Machine-learning estimates, not calculations

I-43d Cu15Si4(110) on Fm-3m Rb2O(110) / ML-estimated r²SCAN+rVV10 (remark: this method failed a lab check: work of separation) / work of separation 1.48 J/m2
Pm-3m LaSn3(100) on P-6m2 NbN(10-10) / ML-estimated r²SCAN+rVV10 / work of separation 1.89 J/m2
α-B6O(01-12) covered by L12 VRh3(100) / ML-estimated r²SCAN+rVV10 (remark: this method failed a lab check: work of separation) / work of separation 4.32 J/m2
tetragonal TiAl(101) covered by CsCl-type YAg(100) / ML-estimated r²SCAN+rVV10 / work of separation 2.73 J/m2
P-6m2 TaN(10-11) on Pm-3m LuPd(110) / ML-estimated r²SCAN+rVV10 / work of separation 3.13 J/m2
hexagonal BaAgSb(0001) covered by cubic Fe(110) / ML-estimated r²SCAN+rVV10 (remark: this method failed a lab check: work of separation) / work of separation 0.77 J/m2
TiAl3-type NbGa3(101) covered by cubic ZrRh3(111) / ML-estimated r²SCAN+rVV10 / work of separation 4.05 J/m2
Zn(0001) on Sn-ended CaSnO3(010) (orthorhombic perovskite structure) / ML-estimated r²SCAN+rVV10 (remark: this method failed a lab check: a work of adhesion's change between two substrates) / work of separation 1.12 J/m2
Fm-3m Pb(111) on R-3m B6P(01-12) / ML-estimated r²SCAN+rVV10 (remark: this method failed a lab check: work of separation) / work of separation 1.59 J/m2
Pnma NiSi(001) on P63/mmc Nb2AlC(10-10) / ML-estimated r²SCAN+rVV10 / work of separation 2.73 J/m2
Fm-3m LiI(111) on I222 Ag2BaSnSe4(010) / ML-estimated r²SCAN+rVV10 / work of separation 0.5 J/m2
orthorhombic GdAlO3(110) covered by face-centered cubic Rh(111) / ML-estimated r²SCAN+rVV10 (remark: this method failed a lab check: work of separation) / work of separation 1.5 J/m2
monoclinic Pt3Si(10-1) covered by TaN(10-11) [P-6m2] / ML-estimated r²SCAN+rVV10 / work of separation 4.54 J/m2
hexagonal V2AlC(0001) covered by orthorhombic NiSi(011) / ML-estimated r²SCAN+rVV10 / work of separation 4.27 J/m2
Ag(001) deposited on rock salt-type TaC(001) / ML-estimated r²SCAN+rVV10 (remark: this method has passed no lab check, and failed one on pairs that react) / work of separation 1.66 J/m2
orthorhombic Ag2GeO3(010) covered by hexagonal Mg(10-10) / ML-estimated r²SCAN+rVV10 (remark: this method failed a lab check: work of separation) / work of separation 2.33 J/m2